Surrogate-model predictions

surrogate r2SCAN+rVV10 gives the WB2(0001)/ZrNi3(10-11) interface a work of separation (WoS) of 5.46 J m⁻².
surrogate r2SCAN+rVV10 gives the PtSi(011)/AlB2-type YSi2(10-10) interface a work of separation (WoS) of 1.86 J m⁻².